Estimated by a model fitted to DFT

One Cd atom in place of a host C atom immediately neighbouring an interstitial H atom in C in Fd-3m was studied in ML-predicted HSE06, where its binding energy of the pair in charge state +1 equals 2.76 eV.
Within estimated HSE06, a Cl atom occupying an O site next to Ga replacing a Sn atom in rutile SnO2 in P42/mnm is found to have a binding energy for Cl_O(+1) + Ga_Sn(-1) → Cl_O–Ga_Sn(0) of 1.12 eV.
Within surrogate HSE06, the Fe_Al-In_Al pair in θ-Al2O3 is found to have a binding energy (positive if they attract) (Fe_Al(-1) + In_Al(0) → Fe_Al–In_Al(-1)) of 0.06 eV.
The Lu_Hf-Sn_Hf pair in monoclinic HfO2 was studied in ML-HSE06, where its binding energy (positive if they attract) (Fermi level at the host's own trapped hole's level) equals 0.11 eV.
Within surrogate HSE06, the F-on-N substitution in the first coordination shell of an interstitial B atom in h-BN in P63/mmc is found to have a binding energy of the neutral pair of 4.33 eV.
Within surrogate HSE06, Y at a site normally held by Zr paired with an extra N atom between lattice sites at nearest-neighbour distance in monoclinic ZrO2 is found to have a neutral binding energy of 2.53 eV.
An interstitial Li atom adjacent to the Ge-on-Ga substitution in wurtzite GaN in P63mc was studied in ML-HSE06, where its binding energy (positive if they attract) (between neutral defects) equals -0.47 eV.
Within ML-predicted HSE06, Mo on the Al site paired with a Ti_Al substitution in B3 AlAs is found to have a binding energy for E_F pinned at the conduction band's bottom of 0.14 eV.
The Sn_Si-Zr_Si pair in β-Si3N4 was studied in estimated HSE06, where its E_B (neutral) equals -0.09 eV.
The Cr_i-H_i pair in 2H-MoS2 in P63/mmc was studied in ML-estimated HSE06, where its binding energy (attraction positive) for Cr_i(+1) + H_i(-1) → Cr_i–H_i(0) equals 1.39 eV.
Interstitial Cu with a vacancy left by a missing Be atom as its nearest neighbour in wurtzite BeO in P63mc was studied in ML-HSE06, where its binding energy of the pair in charge state +1 equals 4.01 eV.
Magnesium substituting for silicon paired with sulfur substituting for silicon in 4H-SiC was studied in ML-predicted HSE06, where its binding energy associated with Mg_Si(-2) + S_Si(+2) → Mg_Si–S_Si(0) equals 2.13 eV.
The C-on-In substitution adjacent to an interstitial Mn atom in bixbyite In2O3 in Ia-3 was studied in surrogate HSE06, where its complex binding energy, C_In(+1) + Mn_i(+2) → C_In–Mn_i(+3) equals 0.99 eV.
An extra H atom between lattice sites and Fe substituting for Ga on neighbouring sites in InGaZnO4 in P2/m (an ordered alloy) was studied in ML-HSE06, where its binding energy (attraction positive) for Fe_Ga(+1) + H_i(+1) → Fe_Ga–H_i(+2) equals -0.23 eV.
The Al_Zn substitutional defect adjacent to Nb on the Zn sublattice in wurtzite ZnO was studied in ML-predicted HSE06, where its stabilization energy of the pair in Al_Zn(+1) + Nb_Zn(+2) → Al_Zn–Nb_Zn(+3) equals -0.88 eV.
Ti on Y's site next to interstitial Cu in cubic Y2O3 in Ia-3 was studied in surrogate HSE06, where its charge-conserving binding energy for Ti_Y(+1) + Cu_i(+1) → Ti_Y–Cu_i(+2) equals 0.34 eV.
Within ML-estimated HSE06, the 1NN complex of F at an interstitial site with Ca substituting for B in zinc-blende BAs is found to have a complex binding energy for total charge -1 of 0.99 eV.
Within surrogate HSE06 hybrid DFT, the complex formed by substitutional phosphorus on the oxygen site and an interstitial vanadium atom in alpha-quartz silica in No. 154 is found to have a pairing energy (positive = bound) for P_O× + vanadium_i•• -> (P_O–vanadium_i)•• of 1.61 eV.
Within ML-estimated HSE06, substitutional barium on the indium sublattice paired with titanium replacing a gallium atom in CuAu-I ordered InGaAs2 (an ordered alloy) is found to have an energy gain upon Ba_In(-1) + Ti_Ga(+1) → Ba_In–Ti_Ga(0) of 0.34 eV.
Within ML-predicted HSE06, boron replacing an aluminum atom next to interstitial manganese in wurtzite AlN is found to have a binding energy (positive if they attract) (between neutral defects) of 1.04 eV.
Interstitial F with a single Fe interstitial as its nearest neighbour in rhombohedral perovskite LaAlO3 was studied in ML-HSE06, where its binding energy (positive if they attract) (between neutral defects) equals 3.58 eV.
Within ML-HSE06, Be on Ge's site next to Be on Ge's site in quartz-type GeO2 is found to have an energy gain upon Be_Ge(0) + Be_Ge(+1) → Be_Ge–Be_Ge(+1) of 1.95 eV.
A complex of a single O interstitial and one B atom in place of a host Ga atom at nearest-neighbour separation in zinc-blende GaP was studied in surrogate HSE06, where its defect-pair binding energy for B_Ga(0) + O_i(0) → B_Ga–O_i(0) equals 0.49 eV.
Within estimated HSE06, the first-neighbour pair formed by C occupying one O site and one Y atom in place of a host Ti atom in tetragonal SrTiO3 is found to have a binding energy (positive if they attract) (Fermi level at mid-gap) of 0.41 eV.